crystal & space group & system & functional & result \\
\hline
trigonal Ra$_{2}$AsC$_{6}$Br$_{3}$F$_{3}$ & P3 & - & ML-r²SCAN+rVV10 shifted to the HSE06 gap & optical birefringence at 589 nm 0.44 \\
Th2Al3Te & Cm & - & ML-r²SCAN+rVV10 & minimum Drude plasma frequency over polarization directions 1.64 eV \\
triclinic C$_{2}$H$_{12}$Cl$_{2}$Se$_{8}$O$_{10}$Sr & P$\bar{1}$ & - & ML-r²SCAN+rVV10 & energy of the next conduction band above the lowest one 0.05 eV \\
cubic W$_{3}$GeC & Pm$\bar{3}$m & (110) surface plane & ML-r2SCAN meta-GGA & direction-averaged surface stress (tensile positive) 3.26 N/m \\
CaSc2Ir & Pnma & - & ML-r2SCAN meta-GGA & lowest Drude plasma frequency 1.49 eV \\
monoclinic Ca$_{4}$Ni$_{5}$Cu & C2/m & - & ML-r2SCAN meta-GGA & absorption cross section per unit volume of a small sphere in water from 400 to 700 nm 21.1 μm²/μm³ \\
C7H8ClNO3S & Cc & - & ML-r²SCAN+rVV10 & energy separation between the two highest valence bands 0.001 eV \\
C2H3AgN4 & P21/c & - & ML-r²SCAN+rVV10 & estimated minimum direct energy gap 3.80 eV \\